# Predictions of a model fitted to DFT for materials that may not exist

PoGe2PbSe9 (C2/m) by ML-r2SCAN+rVV10 (remark: without LO-TO splitting) => highest zone-center phonon frequency 299 cm-1